However they are worded, all statements below give machine-learned estimates of the named method's results, not calculations or measurements. Some random noise has been added.

The ML-estimated HSE06 value of the total complex binding energy (summed formation energies of the neutral constituents minus that of the neutral cluster) for a monovacancy with one Al and three Mg substituted in its first shell in Si-I is 5.9 eV.
With ML-estimated HSE06, the Eb (neutral defects, energy released on pairing) for Zr on Y's site next to interstitial Ti in cubic Y2O3 (Ia-3) is 0.45 eV.
This section concerns a single Co interstitial added to the Al4V cluster in α-germanium, whose attachment energy (one extra neutral interstitial joining a neutral cluster, positive if bound) in ML-estimated HSE06 is 2.0 eV.
Going by ML-estimated HSE06, the binding energy (positive if they attract) (between neutral defects) for the Coᵢ–Sb(O) center in bixbyite In₂O₃ should be about 1.6 eV.
The total binding energy (fully separated minus clustered, neutral charge states throughout) that ML-estimated HSE06 assigns to a vacant site bordered by two As and two Si in substitutional positions in Ge (germanium) is about 2.9 eV.
For the total neutral-cluster binding energy of a dopant-vacancy complex of composition Si3CV in diamond-cubic germanium (Fd3̄m, No. 227), ML-estimated HSE06 yields 0.0 eV.
For the Ru_i defect sitting between the Ir2Si film and the SiGe(100) surface (remark: an idealized interface), the best-site segregation energy expected from ML-estimated r2SCAN is -2.5 eV.
According to ML-estimated HSE06, the sequential binding energy (energy with which the preformed neutral cluster holds one further neutral interstitial) for the O interstitial bound to a vacancy with four P on neighbouring lattice sites in α-germanium equals about 1.14 eV.
For a system consisting of the aluminum(111)/rutile-structured tin dioxide (110) boundary decorated with an amount of N equivalent to 0.92 ML (remark: this method failed a lab check: a work of adhesion's change between two substrates), the ML-estimated r²SCAN+rVV10 impurity-modified work of separation is about 2.8 J m-2.
Entry for the Zr(Si)–Ni(i) center in diamond cubic Si: ML-estimated HSE06 E_bind (energy released on pairing) for neutral pair from neutral constituents = about 1.89 eV.
Estimated interface segregation energy (referenced to the dopant inside the semiconductor, negative if the best interface site attracts it) for a single Ni interstitial sitting between the potassium film and the silicon(111) surface (remark: an idealized interface) (ML-estimated r2SCAN): -0.4 eV.
Based on ML-estimated r²SCAN+rVV10, the film-substrate work of separation (including relaxation, with the impurity remaining on the surface where it is more stable) for a film of titanium aluminide (101) on zirconia(210) (polar orthorhombic hafnia type) with 7.8 atoms of H per square nanometre at the interface (remark: this method failed a lab check: a work of adhesion's change between two substrates) is estimated at 1.4 J m-2.
For a system consisting of a nearest-neighbor F_{i}–Au_{Si} pair in hafnon (hafnium(IV) silicate), the ML-estimated HSE06 binding energy (positive if they attract) (between neutral defects) is 1.89 eV.
For Ti-terminated 211 MAX-structured Ti2AlC(0001) coated with lead(111), with 2.8 atoms/nm² of Ti at the boundary (remark: not checked against measurements), the ML-estimated r2SCAN relaxed work of separation is 2.5 J m-2.
